Compound	Symmetry	System	Functional	WF [eV]
Hf3 Si7(321)	Im-3m	-	ML-DFT (PBEsol)	4.3
Y2OsRu3	R-3m	(0001) surface	ML-DFT (r2SCAN)	2.6
Fe1 Ni3(20-21)	P63/mmc	-	ML-DFT (r2SCAN)	4.8
B2 C2 Y1(112)	P4/mbm	-	ML-DFT (PBEsol)	2.6
Al4 Ga2 La2 Pd1(001)	I4/mmm	-	ML-DFT (r2SCAN)	2.3
Au1 Mg1 Ni2(112)	I4/mmm	-	ML-DFT (r2SCAN)	4.4
Mn1 Ta3 Te6(0001)	P6322	-	ML-r²SCAN+rVV10	3.9
Ba3YIr2O9	P63/mmc	(0001) surface	ML-DFT (r2SCAN)	2.1